ML estimates for possibly hypothetical materials

ML-RPBE gives the Pt2Ni5Ga6Ti10(110) surface (space group P4/mmm) a RPBE adsorption energy of CO of -2.25 eV.

ML-r2SCAN meta-GGA predicts that GaNi3Al (space group Pnma) has a ΔH_f of -0.43 eV per atom.

ML-r2SCAN meta-GGA predicts that SrAl2P2O8F2 (space group P212121) (remark: without LO-TO splitting) has an ω_max(Γ) of 1175 cm^-1.

ML-r2SCAN meta-GGA predicts that the Fe3Mo4(10-11) surface (space group P6/mmm) has a surface energy per unit area of 2.82 J/m².

ML-r2SCAN meta-GGA gives MoCdRa2O6 (space group Fm-3m) an average electron effective mass of 2.05 mₑ.

ML-r2SCAN meta-GGA predicts that CaK2GeO4 (space group Pca21) has a shear modulus μ of 21.0 GPa.

ML-r2SCAN meta-GGA predicts that amorphous Y48Si42Ti10 oxynitride with 34% N (remark: a learned potential made the glass) has a predicted E_gap (incl. tail states) of 2.59 eV.

ML-HSE06 hybrid DFT predicts that amorphous Si66Al13La12Mg9 oxide (remark: a learned potential made the glass) has a predicted E_gap (incl. tail states) of 5.69 eV.

ML-r2SCAN with HSE06 band edges gives GdSi2 in contact with Ge(110) (remark: this method failed a lab check; 4f levels left out) an electron injection barrier of 0.61 eV.

ML-r2SCAN meta-GGA predicts that YPO4 (space group I41/amd) (temperature: 300) has a r2SCAN-BTE orientationally averaged lattice thermal conductivity at 300 K in the isotopically pure limit of 18.0 W/m-K.

ML-r2SCAN meta-GGA predicts that TlBiO4 (space group P21/c) has a ΔH_f of -0.84 eV per atom.

ML-r2SCAN+rVV10 with HSE06 band edges gives Im-3m V(110) on P4/nmm BaHI(001) (remark: this method failed a lab check) an electron injection barrier of 0.78 eV.